compound, symmetry, case, theory, remark, result
"amorphous aluminum tantalum magnesium silicon oxide (Ta/(Al+Ta+Mg+Si) = 0.23, Mg/(Al+Ta+Mg+Si) = 0.14, Si/(Al+Ta+Mg+Si) = 0.12)", -, -, ML-DFT (r2SCAN), a learned potential made the glass, energy of formation (E_form) -3.0 eV atom⁻¹
Au3O2, P-3m1, -, ML-DFT (r2SCAN), -, K0 117 GPa
Al2BaN6Si2Sr, P2_1, (1 0 1) face, ML-DFT (r2SCAN), -, E_vac − E_VBM 3.2 eV
IrNi6Pd, P4/mmm, (1 1 2) face, ML-RPBE, -, RPBE ΔE_ads(*H) -0.5 eV
K2Sn(BO3)2, R-3m, (01-12) surface, ML-DFT (r2SCAN), -, E_vac − E_VBM 4.9 eV
ZnHg3Se4, P-43m, -, ML-DFT (r2SCAN), -, shear modulus of elasticity 16 GPa
Sb(0001) on ZrO2(210) (polar orthorhombic hafnia structure), -, -, ML-r²SCAN+rVV10 with HSE06 band edges, -, φBn 2.5 eV
KGdW2O8, C2/c, -, ML-DFT (r2SCAN), -, electronic part of the relative permittivity (εel) 4.1
Sc2Te, P-3m1, "Sc vacancy (v_Sc) diffusion, path: the easiest", ML-r²SCAN+rVV10 on a learned potential's paths, -, diffusion energy barrier 1.1 eV
ScCo contact to Ga2AsP(001), -, -, ML-r²SCAN with HSE06 band edges, this method failed a lab check, φBn 0.7 eV
Sr6Zn2N, P21/c, -, ML-DFT (PBEsol), -, K0 22 GPa
ordered Ga0.25Al0.75N, Pm, Au substituting for Ga (Au_Ga), ML-r²SCAN with HSE06 band edges, further charges may be stable, (+/0) charge transition level above the VBM 1.5 eV
I3KNi, P6_3/mmc, -, ML-r²SCAN+U+rVV10, -, K0 17 GPa
S4Sb3TeY9, P1, (1 0 -1) face, ML-r²SCAN+rVV10, -, work function 3.1 eV
AgO13Sb5, Cmcm, -, ML-DFT (r2SCAN), -, shear modulus of elasticity 61 GPa
crystalline CuC on amorphous ZrO2 with 2 O/nm² between them, -, -, ML-DFT (r2SCAN), a learned potential made the glass, unrelaxed W_sep 2.6 J m-2
monolayer TiS3 on Pt(100), -, -, ML-r²SCAN+rVV10 with HSE06 band edges, this method failed a lab check, φBn 0.2 eV
Ag2Br4Ca, Fd-3m, -, ML-DD-r²SCANH with spin-orbit coupling, -, predicted band gap Eg 4.9 eV
PbW2O5(SO3)2, P-1, -, ML-r²SCAN+rVV10, -, conduction-band effective mass 4 m_0
PtPb4 contact to AlGaN2(10-10), -, -, ML-r²SCAN with HSE06 band edges, this method failed a lab check, φBn 2.1 eV
amorphous Pt82Si18 oxynitride with 30% N, -, -, ML-r²SCAN+rVV10, a learned potential made the glass, formation energy relative to the pure elements -1.1 eV atom⁻¹
C10H14CoBr8O2, P-1, -, ML-r²SCAN+rVV10, -, hole effective mass mh* 13 m_0
La2O14S2Te2Zn, P-1, -, ML-r²SCAN+U, -, conduction-band effective mass 5 m_0
Li6O6Te, R-3, F substituting for O (F_O), ML-r²SCAN with HSE06 band edges, further charges may be stable, (+/0) charge transition level above the VBM 3.6 eV
"amorphous tantalum aluminum zirconium oxide (Al/(Ta+Al+Zr) = 0.18, Zr/(Ta+Al+Zr) = 0.16)", -, -, ML-r²SCAN+rVV10, a learned potential made the glass, modulus of elasticity 101 GPa
Nb2Rh9Zr, P3m1, (0001) face, ML-DFT (r2SCAN), -, specific surface energy 2.3 J m-2
CuIr4O18Sr5, P1, -, ML-DFT (r2SCAN), -, predicted band gap Eg 0.4 eV
"amorphous boron silicon hafnium oxide (Si/(B+Si+Hf) = 0.31, Hf/(B+Si+Hf) = 0.22)", -, -, ML-r²SCAN+rVV10, a learned potential made the glass, formation energy relative to the pure elements -2.9 eV atom⁻¹
amorphous Ge54As6Ga40, -, -, ML-DFT (r2SCAN), a learned potential made the glass, static dielectric constant ε0 20
amorphous zinc silicon oxide (Si/(Zn+Si) = 0.41), -, -, ML-r²SCAN+rVV10, a learned potential made the glass, density 3.9 g cm⁻³
CdInLiP2, Cmce, (1 0 0) face, an ML model of the study of adsorption in HSE06 (starting from r²SCAN's structures), -, HSE06 adsorption energy of O 0.5 eV
AlNa3S3, P2_1/c, "neutral missing Na atom (v_Na), sodium-rich environment", ML-DFT (r2SCAN), -, defect formation energy 3.3 eV